Neural-network predictions for real and hypothetical materials (not calculations):

amorphous (Hf0.4Ti0.29Si0.22Zr0.09)O2 was studied in ML-r2SCAN+rVV10 (remark: a learned potential made the glass), where its formation energy equals -3.4 eV/atom.
Within ML-r2SCAN+rVV10, amorphous germanium-antimony-tellurium (16 at.% Ge, 40 at.% Sb and 44 at.% Te) (remark: a learned potential made the glass) is found to have a formation energy of 0.1 eV/atom.
Within ML-r2SCAN+rVV10, amorphous H53Zr47 at 2.791 g/cm³ (remark: a learned potential made the glass) is found to have a formation energy of -0.2 eV/atom.
amorphous antimony-selenium-sulfur (49 at.% Sb, 24 at.% Se and 27 at.% S) was studied in ML-r2SCAN+rVV10 (remark: a learned potential made the glass), where its formation energy equals -0.1 eV/atom.
amorphous Hf66Si28Zr6 oxide was studied in ML-r2SCAN+rVV10 (remark: a learned potential made the glass), where its formation energy equals -3.5 eV/atom.
Within ML-r2SCAN+rVV10, amorphous titanium-silicon-carbon (7 at.% Ti, 7 at.% Si and 86 at.% C, 2.232 g/cc) (remark: a learned potential made the glass) is found to have a formation energy of 0.4 eV/atom.
amorphous Ta-Si-Ge-Zr-O (cation ratio Ta:Si:Ge:Zr = 64:18:13:5) was studied in ML-r2SCAN+rVV10 (remark: a learned potential made the glass), where its formation energy equals -2.9 eV/atom.
amorphous SiC0.961 (2.397 g/cc) was studied in ML-r2SCAN+rVV10 (remark: a learned potential made the glass), where its formation energy equals 0.3 eV/atom.
amorphous Si18.6Ta14.1Ti1.7O44.6N21 was studied in ML-r2SCAN+rVV10 (remark: a learned potential made the glass), where its formation energy equals -2.3 eV/atom.
Within ML-r2SCAN+rVV10, amorphous C:H (44 at.% H, 1.743 g/cc) (remark: a learned potential made the glass) is found to have a formation energy of 0.1 eV/atom.
amorphous (Sn0.62Hf0.29Ge0.09)O2 was studied in ML-r2SCAN+rVV10 (remark: a learned potential made the glass), where its formation energy equals -2.3 eV/atom.
amorphous Zr-Ta-Ti-O (cation ratio Zr:Ta:Ti = 44:32:24) was studied in ML-r2SCAN+rVV10 (remark: a learned potential made the glass), where its formation energy equals -3.4 eV/atom.
amorphous Sn-Zn-W-O (cation ratio Sn:Zn:W = 50:29:21) was studied in ML-r2SCAN+rVV10 (remark: a learned potential made the glass), where its formation energy equals -1.8 eV/atom.
amorphous P58Ti30H12 at 2.415 g/cm³ was studied in ML-r2SCAN+rVV10 (remark: a learned potential made the glass), where its formation energy equals -0.5 eV/atom.
Within ML-r2SCAN+rVV10, amorphous Ta-Si-Hf-O (cation ratio Ta:Si:Hf = 49:37:14) (remark: a learned potential made the glass) is found to have a formation energy of -3.1 eV/atom.
Within ML-r2SCAN+rVV10, amorphous Sr-doped HfO2 (20 cation % Sr) (remark: a learned potential made the glass) is found to have a formation energy of -3.7 eV/atom.
amorphous Ge52Se39Si9 was studied in ML-r2SCAN+rVV10 (remark: a learned potential made the glass), where its formation energy equals -0.1 eV/atom.
amorphous germanium-silicon-tellurium (10 at.% Ge, 8 at.% Si and 82 at.% Te) was studied in ML-r2SCAN+rVV10 (remark: a learned potential made the glass), where its formation energy equals 0.1 eV/atom.
amorphous Ta-La-Si-O (cation ratio Ta:La:Si = 61:30:9) was studied in ML-r2SCAN+rVV10 (remark: a learned potential made the glass), where its formation energy equals -3.3 eV/atom.
Within ML-r2SCAN+rVV10, amorphous Hf-Ti-Ta-Zr-O (cation ratio Hf:Ti:Ta:Zr = 66:16:12:6) (remark: a learned potential made the glass) is found to have a formation energy of -3.6 eV/atom.
Within ML-r2SCAN+rVV10, amorphous strontium-antimony-selenium-sulfur (16 at.% Sr, 34 at.% Sb, 18 at.% Se and 32 at.% S) (remark: a learned potential made the glass) is found to have a formation energy of -0.6 eV/atom.
amorphous SiN0.19 (2.442 g/cc) was studied in ML-r2SCAN+rVV10 (remark: a learned potential made the glass), where its formation energy equals 0.0 eV/atom.
Within ML-r2SCAN+rVV10, amorphous In-Zn-Sn-Ga-O (cation ratio In:Zn:Sn:Ga = 44:37:16:3) (remark: a learned potential made the glass) is found to have a formation energy of -1.7 eV/atom.
amorphous Nb-La-O (cation ratio Nb:La = 65:35) was studied in ML-r2SCAN+rVV10 (remark: a learned potential made the glass), where its formation energy equals -3.2 eV/atom.
amorphous germanium-silicon-selenium (46 at.% Ge, 31 at.% Si and 23 at.% Se) was studied in ML-r2SCAN+rVV10 (remark: a learned potential made the glass), where its formation energy equals 0.0 eV/atom.
Within ML-r2SCAN+rVV10, amorphous gallium-phosphorus-tellurium (36 at.% Ga, 17 at.% P and 47 at.% Te) (remark: a learned potential made the glass) is found to have a formation energy of -0.2 eV/atom.
amorphous tantalum-phosphorus (77 at.% Ta and 23 at.% P) was studied in ML-r2SCAN (remark: a learned potential made the glass), where its formation energy equals -0.3 eV/atom.
amorphous Zn-Hf-In-O (cation ratio Zn:Hf:In = 65:23:12) was studied in ML-r2SCAN+rVV10 (remark: a learned potential made the glass), where its formation energy equals -2.2 eV/atom.
amorphous Al-Zr-La-O (cation ratio Al:Zr:La = 61:23:16) was studied in ML-r2SCAN+rVV10 (remark: a learned potential made the glass), where its formation energy equals -3.4 eV/atom.
Within ML-r2SCAN+rVV10, amorphous Si27Zr8.5O51.6N12.9 (remark: a learned potential made the glass) is found to have a formation energy of -2.7 eV/atom.
Within ML-r2SCAN, amorphous cobalt-titanium-carbon (55 at.% Co, 14 at.% Ti and 31 at.% C) (remark: a learned potential made the glass) is found to have a formation energy of 0.1 eV/atom.
Within ML-r2SCAN+rVV10, amorphous Sc-Na-O (cation ratio Sc:Na = 52:48) (remark: a learned potential made the glass) is found to have a formation energy of -3.0 eV/atom.